Neural-network predictions for real and hypothetical materials

β-AlGaO3/β-In0.25Ga1.75O3 on β-Al0.25Ga1.75O3(001) | an ML model of a dielectric-dependent hybrid+SOC (remark: this method failed a lab check) | conduction band discontinuity ΔE_c (positive if higher in β-In0.25Ga1.75O3) -1.11 eV
CoMn2Bi2S8 (cobalt manganese bismuth sulfide) in C2/m | ML-DFT-r2SCAN (remark: without LO-TO splitting) | highest Γ-point phonon frequency 348 cm^-1
a-B0.8Hf0.2O1.37N0.15 in contact with monolayer MoS2 | ML-r2SCAN with hybrid band edges (remark: a learned potential made the glass; this method failed a lab check) | ΔE_c (B0.8Hf0.2O1.37N0.15 minus MoS2) 2.89 eV
C9H7FO in P-1, fluorine monovacancy | ML-r2SCAN+rVV10 with HSE06 band edges (remark: further charges may be stable) | (0/−1) level relative to the valence band maximum 3.69 eV
SiGa2 in I4/mcm | ML-DFT-r2SCAN | bulk resistivity at room temperature 10.9 μΩ·cm
Na5YS4 (sodium yttrium sulfide) in C2/m | ML-evGW0 | estimated energy gap 4.71 eV
LaCo2AlO5 in P3c1 | ML-r2SCAN+rVV10 (remark: without LO-TO splitting) | highest Γ-point phonon frequency 780 cm^-1
PbS(100) [Fm-3m]/SrHfO3(101) [Pnma] interface, lattice match 2 | ML-r2SCAN+rVV10 (remark: this method failed a lab check) | work of separation 1.30 J m⁻²